Neural-network predictions.

1. amorphous hafnium zirconium aluminum yttrium oxynitride (Hf$_{0.31}$Zr$_{0.29}$Al$_{0.22}$Y$_{0.18}$O$_{0.522}$N$_{0.852}$): ML-DFT-r2SCAN (remark: a learned potential made the glass) static dielectric constant 22.7
2. melt-quenched amorphous Hf₃₅.₄Y₂.₇O₃₆.₆N₂₅.₄: ML-DFT-r2SCAN (remark: a learned potential made the glass) static dielectric constant 23.9
3. a-In$_{0.59}$Sn$_{0.23}$Hf$_{0.11}$Zr$_{0.07}$O$_{1.7}$: ML-DFT-r2SCAN (remark: a learned potential made the glass) static dielectric constant 16.8
4. a-InGaSnO$_x$ (In:Ga:Sn = 62:20:18): ML-DFT-r2SCAN (remark: a learned potential made the glass) static dielectric constant 15.2
5. amorphous Ti64In30S6 oxide: ML-DFT-r2SCAN (remark: a learned potential made the glass) static dielectric constant 23.7
6. a-Se$_{0.61}$As$_{0.34}$In$_{0.05}$: ML-DFT-r2SCAN (remark: a learned potential made the glass) static dielectric constant 12.7
7. amorphous Ge84Mg16 oxide: ML-DFT-r2SCAN (remark: a learned potential made the glass) static dielectric constant 7.17
8. a-La$_{0.66}$Al$_{0.34}$O$_x$: ML-DFT-r2SCAN (remark: a learned potential made the glass) static dielectric constant 20.4
9. amorphous Au69Ta31 oxide: ML-DFT-r2SCAN (remark: a learned potential made the glass) static dielectric constant 17.9
10. amorphous In24Sb5Te71: ML-DFT-r2SCAN (remark: a learned potential made the glass) static dielectric constant 29.8
11. amorphous Si82Zr10B8 oxynitride with 16% N: ML-DFT-r2SCAN (remark: a learned potential made the glass) static dielectric constant 5.24
12. a-Ga$_{0.95}$Si$_{0.05}$O$_x$: ML-DFT-r2SCAN (remark: a learned potential made the glass) static dielectric constant 10.7
13. amorphous aluminum magnesium niobium oxynitride (Al$_{0.6}$Mg$_{0.32}$Nb$_{0.08}$O$_{0.568}$N$_{0.568}$): ML-DFT-r2SCAN (remark: a learned potential made the glass) static dielectric constant 11.3
14. amorphous Si26S74: ML-DFT-r2SCAN (remark: a learned potential made the glass) static dielectric constant 4.53
15. amorphous Co42Nb30Hf28 oxide: ML-DFT-r2SCAN (remark: a learned potential made the glass) static dielectric constant 18.3
16. a-Ta$_{0.46}$Si$_{0.34}$Zr$_{0.2}$O$_{2.23}$: ML-DFT-r2SCAN (remark: a learned potential made the glass) static dielectric constant 11.8